# Surrogate-model predictions for materials that may not exist (not simulated directly)

a-As<sub>8</sub>Se<sub>75</sub>Te<sub>17</sub> by ML-r2SCAN with HSE06's shift (remark: a learned potential made the glass; this method failed a lab check) -> estimated optical band gap (Tauc) 1.08 eV
a-Si<sub>0.38</sub>Zr<sub>0.37</sub>Ti<sub>0.25</sub>O<sub>2</sub> by ML-r2SCAN with HSE06's shift (remark: a learned potential made the glass; this method failed a lab check) -> estimated optical band gap (Tauc) 4.51 eV
a-Si<sub>0.78</sub>B<sub>0.11</sub>Ba<sub>0.07</sub>Y<sub>0.04</sub>O<sub>1.855</sub> by ML-r2SCAN with HSE06's shift (remark: a learned potential made the glass; this method failed a lab check) -> estimated optical band gap (Tauc) 6.87 eV
a-HfO<sub>2</sub>-Al<sub>2</sub>O<sub>3</sub>-ZrO<sub>2</sub> (36.1 mol% ZrO<sub>2</sub> and 20.5 mol% Al<sub>2</sub>O<sub>3</sub>, balance HfO<sub>2</sub>) by ML-r2SCAN with HSE06's shift (remark: a learned potential made the glass; this method failed a lab check) -> estimated optical band gap (Tauc) 5.40 eV
amorphous Ge35Ga10O43Se12 by ML-r2SCAN with HSE06's shift (remark: a learned potential made the glass; this method failed a lab check) -> estimated optical band gap (Tauc) 2.48 eV
a-Ag<sub>56</sub>Al<sub>17</sub>Se<sub>12</sub>Sn<sub>15</sub> by ML-r2SCAN with HSE06's shift (remark: a learned potential made the glass; this method failed a lab check) -> estimated optical band gap (Tauc) 1.49 eV
a-Si<sub>0.62</sub>Ca<sub>0.38</sub>O<sub>x</sub>N<sub>y</sub> (N/(N+O) = 0.54) by ML-r2SCAN with HSE06's shift (remark: a learned potential made the glass; this method failed a lab check) -> estimated optical band gap (Tauc) 4.82 eV
amorphous B59Bi25Mg16 oxide by ML-r2SCAN with HSE06's shift (remark: a learned potential made the glass; this method failed a lab check) -> estimated optical band gap (Tauc) 4.39 eV
amorphous Te69N31 oxide by ML-r2SCAN with HSE06's shift (remark: a learned potential made the glass; this method failed a lab check) -> estimated optical band gap (Tauc) 3.60 eV
a-Sc<sub>0.93</sub>Ta<sub>0.07</sub>O<sub>1.57</sub> by ML-r2SCAN with HSE06's shift (remark: a learned potential made the glass; this method failed a lab check) -> estimated optical band gap (Tauc) 5.22 eV
a-HfO<sub>2</sub>-Al<sub>2</sub>O<sub>3</sub>-WO<sub>3</sub> (22.7 mol% Al<sub>2</sub>O<sub>3</sub> and 22.1 mol% WO<sub>3</sub>, balance HfO<sub>2</sub>) by ML-r2SCAN with HSE06's shift (remark: a learned potential made the glass; this method failed a lab check) -> estimated optical band gap (Tauc) 4.23 eV
a-La<sub>2</sub>O<sub>3</sub>-SiO<sub>2</sub>-ZnO-TiO<sub>2</sub> (33.1 mol% SiO<sub>2</sub>, 20.7 mol% ZnO and 8.3 mol% TiO<sub>2</sub>, balance La<sub>2</sub>O<sub>3</sub>) by ML-r2SCAN with HSE06's shift (remark: a learned potential made the glass; this method failed a lab check) -> estimated optical band gap (Tauc) 4.92 eV
a-GeO<sub>2</sub>-Al<sub>2</sub>O<sub>3</sub>-Ta<sub>2</sub>O<sub>5</sub> (30.6 mol% Al<sub>2</sub>O<sub>3</sub> and 8.3 mol% Ta<sub>2</sub>O<sub>5</sub>, balance GeO<sub>2</sub>) by ML-r2SCAN with HSE06's shift (remark: a learned potential made the glass; this method failed a lab check) -> estimated optical band gap (Tauc) 4.88 eV
amorphous La51Hf37Ba12 oxide by ML-r2SCAN with HSE06's shift (remark: a learned potential made the glass; this method failed a lab check) -> estimated optical band gap (Tauc) 5.24 eV
a-Ge<sub>8</sub>Nb<sub>27</sub>Se<sub>65</sub> by ML-r2SCAN with HSE06's shift (remark: a learned potential made the glass; this method failed a lab check) -> estimated optical band gap (Tauc) 1.64 eV
a-Nb<sub>0.76</sub>La<sub>0.24</sub>O<sub>2.26</sub> by ML-r2SCAN with HSE06's shift (remark: a learned potential made the glass; this method failed a lab check) -> estimated optical band gap (Tauc) 4.34 eV
a-Ga<sub>13</sub>Se<sub>53</sub>Te<sub>34</sub> by ML-r2SCAN with HSE06's shift (remark: a learned potential made the glass; this method failed a lab check) -> estimated optical band gap (Tauc) 0.81 eV
amorphous Si10As11Se79 by ML-r2SCAN with HSE06's shift (remark: a learned potential made the glass; this method failed a lab check) -> estimated optical band gap (Tauc) 1.63 eV
a-B<sub>2</sub>O<sub>3</sub>-Nb<sub>2</sub>O<sub>5</sub>-GeO<sub>2</sub> (29.1 mol% GeO<sub>2</sub> and 25.6 mol% Nb<sub>2</sub>O<sub>5</sub>, balance B<sub>2</sub>O<sub>3</sub>) by ML-r2SCAN with HSE06's shift (remark: a learned potential made the glass; this method failed a lab check) -> estimated optical band gap (Tauc) 4.65 eV
a-Si<sub>0.68</sub>Ti<sub>0.32</sub>O<sub>x</sub>N<sub>y</sub> (N/(N+O) = 0.5) by ML-r2SCAN with HSE06's shift (remark: a learned potential made the glass; this method failed a lab check) -> estimated optical band gap (Tauc) 3.41 eV
a-Y<sub>2</sub>O<sub>3</sub>-GeO<sub>2</sub>-WO<sub>3</sub> (32.6 mol% GeO<sub>2</sub> and 25.5 mol% WO<sub>3</sub>, balance Y<sub>2</sub>O<sub>3</sub>) by ML-r2SCAN with HSE06's shift (remark: a learned potential made the glass; this method failed a lab check) -> estimated optical band gap (Tauc) 4.50 eV
a-Hf<sub>0.49</sub>Sc<sub>0.33</sub>La<sub>0.18</sub>O<sub>x</sub>N<sub>y</sub> (N/(N+O) = 0.08) by ML-r2SCAN with HSE06's shift (remark: a learned potential made the glass; this method failed a lab check) -> estimated optical band gap (Tauc) 4.31 eV
a-ZrO<sub>2</sub>-TiO<sub>2</sub>-Bi<sub>2</sub>O<sub>3</sub> (42.7 mol% TiO<sub>2</sub> and 4.2 mol% Bi<sub>2</sub>O<sub>3</sub>, balance ZrO<sub>2</sub>) by ML-r2SCAN with HSE06's shift (remark: a learned potential made the glass; this method failed a lab check) -> estimated optical band gap (Tauc) 4.12 eV
a-Nb<sub>2</sub>O<sub>5</sub>-Al<sub>2</sub>O<sub>3</sub>-MgO (31.6 mol% Al<sub>2</sub>O<sub>3</sub> and 29.1 mol% MgO, balance Nb<sub>2</sub>O<sub>5</sub>) by ML-r2SCAN with HSE06's shift (remark: a learned potential made the glass; this method failed a lab check) -> estimated optical band gap (Tauc) 4.42 eV
amorphous Ge14Te39S47 by ML-r2SCAN with HSE06's shift (remark: a learned potential made the glass; this method failed a lab check) -> estimated optical band gap (Tauc) 0.95 eV
a-Hf<sub>0.47</sub>Zr<sub>0.41</sub>Si<sub>0.12</sub>O<sub>2</sub> by ML-r2SCAN with HSE06's shift (remark: a learned potential made the glass; this method failed a lab check) -> estimated optical band gap (Tauc) 5.31 eV
a-As<sub>37</sub>Hf<sub>24</sub>Sb<sub>11</sub>Te<sub>28</sub> by ML-r2SCAN with HSE06's shift (remark: a learned potential made the glass; this method failed a lab check) -> estimated optical band gap (Tauc) 1.16 eV
a-Hf<sub>0.52</sub>Lu<sub>0.27</sub>Si<sub>0.21</sub>O<sub>x</sub>N<sub>y</sub> (N/(N+O) = 0.5) by ML-r2SCAN with HSE06's shift (remark: a learned potential made the glass; this method failed a lab check) -> estimated optical band gap (Tauc) 3.55 eV
a-In<sub>14</sub>S<sub>37</sub>Se<sub>49</sub> by ML-r2SCAN with HSE06's shift (remark: a learned potential made the glass; this method failed a lab check) -> estimated optical band gap (Tauc) 1.48 eV
amorphous Al51Si29Hf20 oxide by ML-r2SCAN with HSE06's shift (remark: a learned potential made the glass; this method failed a lab check) -> estimated optical band gap (Tauc) 6.09 eV
a-Si<sub>0.9</sub>B<sub>0.1</sub>O<sub>x</sub>N<sub>y</sub> (N/(N+O) = 0.4) by ML-r2SCAN with HSE06's shift (remark: a learned potential made the glass; this method failed a lab check) -> estimated optical band gap (Tauc) 5.25 eV
amorphous Si57Fe24Al19 oxide by ML-r2SCAN with HSE06's shift (remark: a learned potential made the glass; this method failed a lab check) -> estimated optical band gap (Tauc) 4.64 eV